Estimates from a network trained on simulations for possibly hypothetical materials.

## antimony triiodide (SbI3) [R-3], point defect O_Sb
ML-r2SCAN+rVV10 with HSE06 band edges results
remark: further charges may be stable
transition level above valence band (+1/0): 0.7 eV

## cadmium thioaluminate (CdAl2S4) [Pc]
ML-r2SCAN and r2SCAN+rVV10 results
electronic permittivity: 4.6

## amorphous Rh55Sr29Si16 oxide
ML-r²SCAN results
remark: a learned potential made the glass
predicted gap with tail states: 2.8 eV

## 2L-HgPSe3
ML-r2SCAN+rVV10 results
remark: this method failed a lab check
work of separation: 0.27 J/m²